ML-r²SCAN+rVV10 predicts that In₅₉Se₃₅As₆ glass (remark: a learned potential made the glass) has a tensile modulus of 38.5 GPa.
ML-r²SCAN predicts that Ti₅Re₁₁ (Pm3̄m) has a K0 of 296 GPa.